- interface of β-Al$_{1.5}$In$_{0.25}$Ga$_{0.25}$O$_3$ with β-Ga$_{0.75}$Al$_{1.25}$O$_3$, strained to β-Ga$_2$O$_3$ ($\bar{2}$01): an ML model of a dielectric-dependent hybrid + SOC (remark: this method failed a lab check) band offset VBM(β-Al$_{1.5}$In$_{0.25}$Ga$_{0.25}$O$_3$) − VBM(β-Al$_{1.25}$Ga$_{0.75}$O$_3$) 0.10 eV
- CaGeO3/NaSbO3 on NdScO3(001): an ML model of a dielectric-dependent hybrid + SOC (remark: this method failed a lab check) band offset VBM(CaGeO$_3$) − VBM(NaSbO$_3$) 0.50 eV
- interface of β-Al$_{0.25}$In$_{0.25}$Ga$_{1.5}$O$_3$ with β-Al$_{1.25}$In$_{0.5}$Ga$_{0.25}$O$_3$, strained to β-Al$_{1.5}$Ga$_{0.5}$O$_3$ (010): an ML model of a dielectric-dependent hybrid + SOC (remark: this method failed a lab check) band offset VBM(β-Al$_{0.25}$In$_{0.25}$Ga$_{1.5}$O$_3$) − VBM(β-Al$_{1.25}$In$_{0.5}$Ga$_{0.25}$O$_3$) 0.15 eV
- interface of CaSnO$_3$ with BiAlO$_3$, strained to BiAlO$_3$ (001): an ML model of a dielectric-dependent hybrid + SOC (remark: this method failed a lab check) band offset VBM(CaSnO$_3$) − VBM(BiAlO$_3$) -1.52 eV
- interface of β-AlScO$_3$ with β-Ga$_2$O$_3$, strained to β-Ga$_2$O$_3$ (010): an ML model of a dielectric-dependent hybrid + SOC (remark: this method failed a lab check) band offset VBM(β-AlScO$_3$) − VBM(β-Ga$_2$O$_3$) 0.05 eV
- interface of β-AlGa$_{0.75}$In$_{0.25}$O$_3$ with β-Al$_{0.75}$In$_{0.5}$Ga$_{0.75}$O$_3$, strained to β-Al$_{0.25}$Ga$_{1.75}$O$_3$ (001): an ML model of a dielectric-dependent hybrid + SOC (remark: this method failed a lab check) band offset VBM(β-AlIn$_{0.25}$Ga$_{0.75}$O$_3$) − VBM(β-Al$_{0.75}$In$_{0.5}$Ga$_{0.75}$O$_3$) -0.28 eV
- interface of Y$_{0.5}$Bi$_{0.5}$Sc$_{0.5}$In$_{0.5}$O$_3$ with CaTi$_{0.25}$Zr$_{0.75}$O$_3$, strained to SrTiO$_3$ (001): an ML model of a dielectric-dependent hybrid + SOC (remark: this method failed a lab check) band offset VBM(Y$_{0.5}$Bi$_{0.5}$Sc$_{0.5}$In$_{0.5}$O$_3$) − VBM(CaZr$_{0.75}$Ti$_{0.25}$O$_3$) 1.35 eV
- interface of β-Ga$_{0.75}$Al$_{1.25}$O$_3$ with β-Ga$_{1.5}$Al$_{0.5}$O$_3$, strained to β-Al$_{0.75}$Ga$_{1.25}$O$_3$ ($\bar{2}$01): an ML model of a dielectric-dependent hybrid + SOC (remark: this method failed a lab check) band offset VBM(β-Al$_{1.25}$Ga$_{0.75}$O$_3$) − VBM(β-Al$_{0.5}$Ga$_{1.5}$O$_3$) -0.26 eV
- interface of LaInO$_3$ with SrZrO$_3$, strained to LaScO$_3$ (001): an ML model of a dielectric-dependent hybrid + SOC (remark: this method failed a lab check) band offset VBM(LaInO$_3$) − VBM(SrZrO$_3$) 0.74 eV
- interface of BiAlO$_3$ with NaSb$_{0.5}$Ta$_{0.5}$O$_3$, strained to LaAl$_{0.75}$Lu$_{0.25}$O$_3$ (001): an ML model of a dielectric-dependent hybrid + SOC (remark: this method failed a lab check) band offset VBM(BiAlO$_3$) − VBM(NaTa$_{0.5}$Sb$_{0.5}$O$_3$) 1.33 eV
- interface of β-AlGa$_{0.75}$In$_{0.25}$O$_3$ with β-Al$_{0.25}$In$_{0.5}$Ga$_{1.25}$O$_3$, strained to β-Al$_{1.25}$Ga$_{0.75}$O$_3$ ($\bar{2}$01): an ML model of a dielectric-dependent hybrid + SOC (remark: this method failed a lab check) band offset VBM(β-AlIn$_{0.25}$Ga$_{0.75}$O$_3$) − VBM(β-Al$_{0.25}$In$_{0.5}$Ga$_{1.25}$O$_3$) -0.45 eV
- β-Al0.75In0.5Ga0.75O3/β-Al1.5In0.25Ga0.25O3 on β-Al1.5In0.25Ga0.25O3(010): an ML model of a dielectric-dependent hybrid + SOC (remark: this method failed a lab check) band offset VBM(β-Al$_{0.75}$In$_{0.5}$Ga$_{0.75}$O$_3$) − VBM(β-Al$_{1.5}$In$_{0.25}$Ga$_{0.25}$O$_3$) 0.29 eV
- interface of β-Ga$_{0.75}$Al$_{1.25}$O$_3$ with β-Ga$_{1.25}$Al$_{0.75}$O$_3$, strained to β-AlGaO$_3$ ($\bar{2}$01): an ML model of a dielectric-dependent hybrid + SOC (remark: this method failed a lab check) band offset VBM(β-Al$_{1.25}$Ga$_{0.75}$O$_3$) − VBM(β-Al$_{0.75}$Ga$_{1.25}$O$_3$) -0.18 eV
- β-Al0.5In0.25Ga1.25O3/β-Al0.75Ga1.25O3 on β-Al0.25In0.25Ga1.5O3(010): an ML model of a dielectric-dependent hybrid + SOC (remark: this method failed a lab check) band offset VBM(β-Al$_{0.5}$In$_{0.25}$Ga$_{1.25}$O$_3$) − VBM(β-Al$_{0.75}$Ga$_{1.25}$O$_3$) 0.06 eV
- interface of SrTi$_{0.5}$Sn$_{0.5}$O$_3$ with KTaO$_3$, strained to Sr$_{0.5}$Pb$_{0.5}$Ti$_{0.75}$Ge$_{0.25}$O$_3$ (001): an ML model of a dielectric-dependent hybrid + SOC (remark: this method failed a lab check) band offset VBM(SrSn$_{0.5}$Ti$_{0.5}$O$_3$) − VBM(KTaO$_3$) -0.09 eV
- β-Al0.75Ga1.25O3/β-In0.25Ga1.75O3 on β-In0.25Ga1.75O3(−201): an ML model of a dielectric-dependent hybrid + SOC (remark: this method failed a lab check) band offset VBM(β-Al$_{0.75}$Ga$_{1.25}$O$_3$) − VBM(β-In$_{0.25}$Ga$_{1.75}$O$_3$) -0.14 eV
- interface of LaSc$_{0.25}$Al$_{0.75}$O$_3$ with BiLu$_{0.75}$In$_{0.25}$O$_3$, strained to PrScO$_3$ (001): an ML model of a dielectric-dependent hybrid + SOC (remark: this method failed a lab check) band offset VBM(LaAl$_{0.75}$Sc$_{0.25}$O$_3$) − VBM(BiIn$_{0.25}$Lu$_{0.75}$O$_3$) -0.96 eV
- interface of Sr$_{0.5}$Pb$_{0.5}$Zr$_{0.75}$Ti$_{0.25}$O$_3$ with Ag$_{0.5}$K$_{0.5}$NbO$_3$, strained to KNb$_{0.5}$Sb$_{0.5}$O$_3$ (001): an ML model of a dielectric-dependent hybrid + SOC (remark: this method failed a lab check) band offset VBM(Sr$_{0.5}$Pb$_{0.5}$Zr$_{0.75}$Ti$_{0.25}$O$_3$) − VBM(K$_{0.5}$Ag$_{0.5}$NbO$_3$) 0.63 eV
- SrSnO3/Sr0.5Pb0.5SnO3 on K0.5Na0.5NbO3(001): an ML model of a dielectric-dependent hybrid + SOC (remark: this method failed a lab check) band offset VBM(SrSnO$_3$) − VBM(Sr$_{0.5}$Pb$_{0.5}$SnO$_3$) -1.27 eV
- interface of SrHfO$_3$ with Sr$_{0.5}$Ba$_{0.5}$TiO$_3$, strained to SrHfO$_3$ (001): an ML model of a dielectric-dependent hybrid + SOC (remark: this method failed a lab check) band offset VBM(SrHfO$_3$) − VBM(Ba$_{0.5}$Sr$_{0.5}$TiO$_3$) -0.94 eV
- interface of SrTiO$_3$ with Ag$_{0.5}$Na$_{0.5}$SbO$_3$, strained to Ba$_{0.5}$Ca$_{0.5}$ZrO$_3$ (001): an ML model of a dielectric-dependent hybrid + SOC (remark: this method failed a lab check) band offset VBM(SrTiO$_3$) − VBM(Na$_{0.5}$Ag$_{0.5}$SbO$_3$) -0.12 eV
- interface of LaScO$_3$ with Bi$_{0.5}$La$_{0.5}$ScO$_3$, strained to BiInO$_3$ (001): an ML model of a dielectric-dependent hybrid + SOC (remark: this method failed a lab check) band offset VBM(LaScO$_3$) − VBM(La$_{0.5}$Bi$_{0.5}$ScO$_3$) -0.61 eV
- interface of LaScO$_3$ with PbTi$_{0.5}$Sn$_{0.5}$O$_3$, strained to Ba$_{0.5}$Pb$_{0.5}$TiO$_3$ (001): an ML model of a dielectric-dependent hybrid + SOC (remark: this method failed a lab check) band offset VBM(LaScO$_3$) − VBM(PbSn$_{0.5}$Ti$_{0.5}$O$_3$) -0.79 eV
- interface of β-Al$_{0.25}$In$_{0.25}$Ga$_{1.5}$O$_3$ with β-Ga$_{1.25}$Al$_{0.75}$O$_3$, strained to β-AlIn$_{0.25}$Ga$_{0.75}$O$_3$ (001): an ML model of a dielectric-dependent hybrid + SOC (remark: this method failed a lab check) band offset VBM(β-Al$_{0.25}$In$_{0.25}$Ga$_{1.5}$O$_3$) − VBM(β-Al$_{0.75}$Ga$_{1.25}$O$_3$) 0.07 eV